# A fitted model's guesses for real and hypothetical materials

Crystal & Symmetry & System & Functional & Remark & Result \\
\hline
NaPuVO6 & C2 & - & ML-HSE06 hybrid DFT & - & predicted lowest direct bandgap 2.8 eV \\
BiGaHf$_{2}$Ti$_{4}$O$_{16}$ & P$\bar{1}$, triclinic & - & ML-r²SCAN+rVV10 & - & energy offset between the first and second valence bands 0.06 eV \\
amorphous 30.7Y$_{2}$O$_{3}$–37.9WO$_{3}$–31.4HfO$_{2}$ (mol%) & - & - & ML-r²SCAN+rVV10 & a learned potential made the glass & avg. CN of cations 6.2 \\
Pt$_{3}$Rh$_{3}$W$_{4}$ & Pbcn, orthorhombic & - & ML-r2SCAN meta-GGA & - & σ$_{abs}$/V for a small spherical nanoparticle in water at λ = 700–1350 nm 2.9 μm²/μm³ \\
C$_{2}$H$_{3}$Hg$_{2}$N$_{3}$O$_{5}$S & C2/c, monoclinic & - & ML-r²SCAN+rVV10 & - & energy offset between the first and second valence bands 0.00 eV \\
BaS2 & C2/c & Te on S's site, in the growth that favours it most & ML-r²SCAN+rVV10 with HSE06 band edges & further charges may be stable & formation energy E$_{f}$ of the defect with charge 0 for a Fermi level at the top of the valence band 0.9 eV \\
ordered Ba$_{0.5}$Ca$_{0.5}$Bi & P4mm, tetragonal & - & ML-r²SCAN+rVV10 & - & stiffness coefficient c$_{33}$ 48 GPa \\
Sr$_{3}$SnSeS$_{3}$ & C2/c, monoclinic & - & ML-r²SCAN + spin-orbit coupling & - & band gap E$_{g}$ including spin-orbit coupling (r2SCAN) 1.7 eV \\